Machine-learning estimates, not calculations

When a nearest-neighbor Oᵢ–P(Al) pair in alpha-alumina [R-3c] is calculated with surrogate HSE, the binding energy of the complex ((P(Al)-Oᵢ)′′ from P(Al)× + Oᵢ′′, energy cost of separating the pair) is 1.5 eV. We ran ML-HSE on C on O's site next to K on Hf's site in HfO2 [Pca21] (remark: shallow levels aren't counted) and found that its transition level (+/-) above Ev is 3.55 eV. We ran ML-predicted HSE on a nearest-neighbor O(Si)–B(C) pair in 3C-silicon carbide and found that its binding energy of the complex ((B(C)-O(Si))× from B(C)′ + O(Si)•, energy cost of separating the pair) is 2.2 eV.